Surrogate-model predictions

Formula; Space group; Case; Method; Remark; Result
AlN; -; Cd-Li pair (Cd(Al)–Li(Al)); ML-HSE06; -; binding energy (positive if they attract) (Cd_Al(-1) + Li_Al(-1) → Cd_Al–Li_Al(-2)) -0.21 eV
CdTe; -; Mg-Ti pair (Mg(Cd)–Ti(Cd)); ML-HSE06; -; binding energy (positive if they attract) (Mg_Cd(0) + Ti_Cd(0) → Mg_Cd–Ti_Cd(0)) 0.06 eV
theta-Al₂O₃; C2/m; Si-Be pair (Si(Al)–Beᵢ); surrogate HSE06; -; binding energy (positive if they attract) (Si_Al(-1) + Be_i(0) → Si_Al–Be_i(-1)) 0.99 eV
monoclinic HfO₂; -; Na-Sr pair (Na(Hf)–Sr(Hf)); surrogate HSE06; shallow levels aren't counted; transition level below conduction band (-3/-5) 3.15 eV
ZnS; F-43m; V(Zn)-mediated Sn(Zn) diffusion, zinc-blende, -2 charge state; ML-r2SCAN; -; migration barrier 1.56 eV
GaN; -; Cd-Zn pair (Cd(Ga)–Zn(Ga)); ML-HSE06; shallow levels aren't counted; transition level above valence band (+1/0) 0.08 eV
cubic diamond (C); -; Pt-Be pair (Pt(C)–Beᵢ); ML-estimated HSE06; shallow levels aren't counted; transition level above valence band (+2/+1) 0.13 eV
Ge; Fd-3m; P migration by the vacancy mechanism, diamond-cubic, on Ge's site, paired with a vacancy of Ge, charge 0; ML-estimated r2SCAN; -; migration barrier 1.52 eV
cubic Y₂O₃; Ia-3; Si-N pair (Si(Y)–Nᵢ); ML-estimated HSE06; shallow levels aren't counted; transition level above valence band (0/-1) 3.73 eV
LaAlO3; R-3c; N migration by the interstitial mechanism, rhombohedral, charge -1; ML-estimated r2SCAN; -; migration barrier 1.41 eV
cubic In₂O₃; -; Cd-Zr pair (Cd(In)–Zr(In)); ML-estimated HSE06; -; binding energy (positive if they attract) (Cd_In(0) + Zr_In(+1) → Cd_In–Zr_In(+1)) 0.23 eV
tetragonal GeO₂; -; Ga-Mg pair (Ga(Ge)–Mg(Ge)); ML-predicted HSE06; -; binding energy (positive if they attract) (between neutral defects) 0.79 eV
GaAs; -; C diffusing interstitially, -2 charge state; ML-predicted HSE06; -; migration barrier 1.28 eV
alpha-quartz SiO₂; -; C-Cd pair (C(O)–Cd(Si)); ML-HSE06; -; binding energy (positive if they attract) (C_O(+2) + Cd_Si(-1) → C_O–Cd_Si(+1)) 6.74 eV
Si; -; Ti-Si pair (Ti(Si)–Siᵢ); ML-estimated HSE06; -; binding energy (positive if they attract) (Ti_Si(0) + Si_i(+2) → Ti_Si–Si_i(+2)) 0.92 eV
m-ZrO₂; -; pair made of a C substitutional on O and an interstitial vanadium atom; surrogate HSE06; -; binding energy (positive if they attract) (C_O(+3) + vanadium_i(+2) → C_O–vanadium_i(+5)) -0.24 eV